Estimates, from a fitted model

Columns: ML-estimated lattice constant a [angstroms]; ML-estimated Young's modulus [GPa]
Tb0.7Y0.3RhIn5 (P4/mmm) is 4.581 104
Hf3GeO8 (I-42m) is 4.898 200
CaY2ZnO5 (I4/mcm) is 7.41 178
Cu2NbGa (Fm-3m) is 5.940 152
MgMnF6 (R-3) is 5.087 76
P3Pb5ClO9 (P63/m) is 10.04 48.2
Ho5Ga3 (P4/ncc) is 8.35 87
Ag2Se9Pd14 (I4/m) is 9.27 82